Cmcm HfSi2(010) on F-43m InSb(110) by ML-r²SCAN+rVV10 with HSE06 band edges (remark: this method failed a lab check) => electron Schottky barrier -0.1 eV
cubic ZrMo2(111) contact to monoclinic As2Te3(001) by ML-r²SCAN+rVV10 with HSE06 band edges (remark: this method failed a lab check) => electron Schottky barrier 0.2 eV
cubic TiC(100) contact to orthorhombic AlGaN2(010) [wurtzite (10-10)], fit 4 by ML-r²SCAN+rVV10 with HSE06 band edges (remark: this method failed a lab check) => electron Schottky barrier 2.1 eV
I4/mmm TiGa3(001) on R3m CsGeI3(11-20) by ML-r²SCAN+rVV10 with HSE06 band edges (remark: this method failed a lab check) => electron Schottky barrier 0.7 eV